Estimated by a model fitted to DFT

With estimated r²SCAN+rVV10, we obtain for cubic LiI(100) on a cubic Ca4Al6O13(100) substrate a work of separation of 0.9 J/m².

With estimated r²SCAN+rVV10, we obtain for tetragonal FePt(101) on a cubic SrPd2(100) substrate a work of separation of 2.4 J/m².

With estimated r²SCAN+rVV10, we obtain for cubic MgPd(100) on a hexagonal Pd2Si(10-10) substrate a work of separation of 3.2 J/m².

Calculations on Tl(0001) on LaGaO3(100) (orthorhombic perovskite structure) with estimated r²SCAN+rVV10 (remark: this method failed a lab check: a work of adhesion's change between two substrates) yield a work of separation of 0.6 J/m².

With estimated r²SCAN+rVV10, we obtain for cubic Nb3Au(100) on a hexagonal Nb5N6(10-10) substrate a work of separation of 4.8 J/m².

Calculations on Fm-3m AcH2(111) on I41/a BaMoO4(101) with estimated r²SCAN+rVV10 (remark: this method failed a lab check: work of separation) yield a work of separation of 0.7 J/m².

Calculations on cubic Si(111) on a hexagonal K3P(0001) substrate with estimated r²SCAN+rVV10 yield a work of separation of 0.9 J/m².

Calculations on tetragonal Cu2S(100) on an orthorhombic MoO3(100) substrate with estimated r²SCAN+rVV10 yield a work of separation of 0.5 J/m².

With estimated r²SCAN+rVV10, we obtain for tetragonal Ca2ZnN2(001) on a rhombohedral LiCoO2(10-14) substrate a work of separation of 1 J/m².

With estimated r²SCAN+rVV10, we obtain for orthorhombic Ca2SnO4(010) on a rhombohedral Ba3V2O8(0001) substrate a work of separation of 0.9 J/m².

Calculations on P43212 ZnP2(001) on Ia-3 Sc2O3(100) with estimated r²SCAN+rVV10 yield a work of separation of 0.9 J/m².

With estimated r²SCAN+rVV10, we obtain for monoclinic LiTa3O8(110) on a trigonal SiO2(10-10) substrate a work of separation of 1.8 J/m².

Calculations on RuO2(101) with a Tl(0001) overlayer with estimated r²SCAN+rVV10 (remark: this method has passed no lab check, and failed one on pairs that react) yield a work of separation of 1 J/m².

With estimated r²SCAN+rVV10, we obtain for Cmcm FeAl6(001) on I4/mmm Bi2O2Se(101) (remark: this method failed a lab check: work of separation) a work of separation of 1.7 J/m².

Calculations on P63/mmc Tc(10-10) on Fm-3m Pt(100) with estimated r²SCAN+rVV10 yield a work of separation of 5.5 J/m².

With estimated r²SCAN+rVV10, we obtain for orthorhombic SrNbO3(010) on a tetragonal FePt(001) substrate a work of separation of 3 J/m².

Calculations on cubic LaCd(111) on an orthorhombic RuAl2(101) substrate with estimated r²SCAN+rVV10 (remark: this method failed a lab check: work of separation) yield a work of separation of 2.2 J/m².

Calculations on I41/amd Sn(100) on I4/mmm WSi2(110) with estimated r²SCAN+rVV10 yield a work of separation of 1.7 J/m².

Calculations on W(110) on La2SiO5(100) (X1 oxyorthosilicate structure) with estimated r²SCAN+rVV10 (remark: this method failed a lab check: a work of adhesion's change between two substrates) yield a work of separation of 1.4 J/m².

Calculations on P63/mmc Tm(0001) on Cmcm YSi(111) with estimated r²SCAN+rVV10 yield a work of separation of 2.3 J/m².

Calculations on Y(0001) on TaN-ended TaN(10−11) (tungsten carbide structure) with estimated r²SCAN+rVV10 (remark: this method has passed no lab check, and failed one on pairs that react) yield a work of separation of 3.6 J/m².

With estimated r²SCAN+rVV10, we obtain for CoSi2(110) with a W(110) overlayer (remark: this method has passed no lab check, and failed one on pairs that react) a work of separation of 4.6 J/m².

Calculations on tetragonal TiAlN2(110) [rock salt (100)] on a cubic Ni3Si(110) substrate with estimated r²SCAN+rVV10 yield a work of separation of 3 J/m².

Calculations on trigonal Sb2Te(0001) on an orthorhombic TaNi3(001) substrate with estimated r²SCAN+rVV10 yield a work of separation of 2.4 J/m².

Calculations on tetragonal CuInSe2(110) on a cubic CsBr(110) substrate with estimated r²SCAN+rVV10 yield a work of separation of 0.4 J/m².

Calculations on orthorhombic Si2N2O(110) on a rhombohedral Sr3P2O8(0001) substrate with estimated r²SCAN+rVV10 yield a work of separation of 2 J/m².

With estimated r²SCAN+rVV10, we obtain for tetragonal AlInAs2(100) [zincblende (110)] on a tetragonal SrS2(001) substrate a work of separation of 1.4 J/m².

Calculations on tetragonal In(101) on a cubic TiPtGe(100) substrate with estimated r²SCAN+rVV10 (remark: this method failed a lab check: work of separation) yield a work of separation of 2 J/m².

With estimated r²SCAN+rVV10, we obtain for cubic MgAu(110) on a cubic LaRu2(100) substrate a work of separation of 2.4 J/m².

Calculations on V2C(111) with a Zr(0001) overlayer with estimated r²SCAN+rVV10 (remark: this method has passed no lab check, and failed one on pairs that react) yield a work of separation of 4.2 J/m².

Calculations on zinc blende-type SiC(110) with a Bi(0001) overlayer with estimated r²SCAN+rVV10 (remark: this method failed its lab check) yield a work of separation of 1.2 J/m².

Calculations on cubic TiIr3(100) on a hexagonal Pd2Ge(10-10) substrate with estimated r²SCAN+rVV10 yield a work of separation of 4.5 J/m².